Estimated by a model fitted to DFT

PtTe(0001) grown on Ti(10-11) by surrogate r2SCAN+rVV10 -> separation work 2.45 J/m2
β-W(110) grown on HfSi(001) by surrogate r2SCAN+rVV10 -> separation work 4.42 J/m2
Ga(100) grown on HfSe<sub>2</sub>(0001) by surrogate r2SCAN+rVV10 (remark: this method failed a lab check: work of separation) -> separation work 0.44 J/m2
R-3c LaCuO3(01-12) on F-43m AlAs(110) by surrogate r2SCAN+rVV10 (remark: this method failed a lab check: work of separation) -> separation work 3.02 J/m2
Zn(0001)/CaSnO<sub>3</sub>(001) by surrogate r2SCAN+rVV10 (remark: this method failed a lab check: a work of adhesion's change between two substrates) -> ideal work of separation (W<sub>sep</sub>) 1.02 J/m2
Pnma SrNbO3(010) on Pnma SrZrO3(010) by surrogate r2SCAN+rVV10 (remark: this method failed a lab check: work of separation) -> separation work 2.85 J/m2
NiSi<sub>2</sub>(111) grown on Ta(100) by surrogate r2SCAN+rVV10 -> separation work 4.21 J/m2
MoP(10-11) grown on hexagonal Co(0001) by surrogate r2SCAN+rVV10 -> separation work 4.05 J/m2